* film of ZnO(11-20) on Cs2TeCl6(100): ML-r²SCAN+rVV10 with HSE06 band edges valence offset (film less substrate) 0.2 eV
* B2 V1 Zr1 (Amm2): ML-r²SCAN plasma frequency 3.5 eV
* Pd1 S7 Se1 Si3 (P42/mcm): ML-r²SCAN+rVV10 mean lattice thermal conductivity with one isotope of each element at 300 K by the Boltzmann equation in r2SCAN 4 W/(m K)
* glassy Al0.56Ge0.44O1.57N0.1: ML-r²SCAN+rVV10 (remark: a learned potential made the glass) Young's modulus 120 GPa
* glassy Ga2O3-MgO-Y2O3 (molar ratio 40.2:48.5:11.4): ML-r²SCAN (remark: a learned potential made the glass) formation energy -2.6 eV/atom
* Ca1 In2 P2 (P63/mmc), Si_P: ML-HSE06 (remark: further charges may be stable) transition level above valence band (0/-1) 0.0 eV
* Sr2AtH8C18N3 (I41md), (100) surface: ML-r²SCAN ionization energy 4.6 eV
* As2 Cs3 O12 Ta3 (C2): ML-r²SCAN electronic permittivity by r2SCAN 3.4
* amorphous La65Ba35 oxide: ML-r²SCAN+rVV10 (remark: a learned potential made the glass) density 5.8 g/cm³
* MgHg3Se4 (I-42m): ML-r²SCAN mean lattice thermal conductivity with one isotope of each element at 300 K by the Boltzmann equation in r2SCAN 0.5 W/(m K)
* Mg (P63/mmc), isolated Cu solute atom: ML-r²SCAN heat of solution from its element 0.3 eV
* B4 C3 Ti3 W2 (P-6m2): ML-r²SCAN formation energy -0.7 eV per atom
* Ge6S7 (Cmcm), (010) surface: ML-r²SCAN surface energy 0.1 J/m²
* Mo(PO4)F (C2/m), at 300 K: ML-r²SCAN+U isotopically pure lattice thermal conductivity 5 W/(m K)
* glassy S62Ge20Se18: ML-r²SCAN+rVV10 (remark: a learned potential made the glass) density 2.8 g/cm³
* Hf24 O48 Pb1 Sn7 (Cmmm): ML-r²SCAN shear modulus 56 GPa